ML-r2SCAN predicts that orthorhombic ordered ZnSn₀.₅Si₀.₅Sb₂ (space group Pmn2₁) (evaluated at temperature T = 300 K) has a κL (isotopically pure) of 12.9 W/mK. ML-r2SCAN gives thallium in titanium at 800 K a Gibbs energy of GB segregation of -0.33 eV. ML-r2SCAN on a learned potential's paths predicts that migration of the Y vacancy in orthorhombic Y-In-Ga compound YInGa (space group Cmcm) (path: the easiest) has an activation barrier for hopping of 1.90 eV. ML-r2SCAN+rVV10 predicts that the (0001) surface of K2Te (space group P-3m1) has a VBM depth below vacuum of 3.22 eV. ML-r2SCAN gives orthorhombic lanthanum aluminum oxide La₃AlO₆ (space group Cmc2₁) a static dielectric constant of 17.3. ML-r2SCAN+U and HSE06 predicts that cubic lutetium manganese cobalt oxide Lu₂MnCoO₆ (space group F-43m) has a static dielectric constant of 18.4. ML-r2SCAN gives a neutral Fe vacancy defect in cubic Fe-Rh compound FeRh₃ (space group Pm-3m) (Fe-rich growth conditions) a ΔEf of 2.39 eV. an ML model of a dielectric-dependent hybrid with spin–orbit coupling predicts that the junction between PbZrₓHf₁₋ₓO₃ (x = 0.25) and KNbO₃ on a (001) Ba₀.₅Pb₀.₅SnO₃ substrate (remark: this method failed a lab check) has a valence-band edge of the first layer above that of the second layer of 0.50 eV.